Formula; Symmetry; Theory; net magnetization [Bohr magnetons per atom]
tetragonal Y8AlIn4Pt3; I4/mcm; ML-r2SCAN meta-GGA; 0.001
BiMnSe2; P-3m1; ML-HSE06 hybrid DFT; 0.991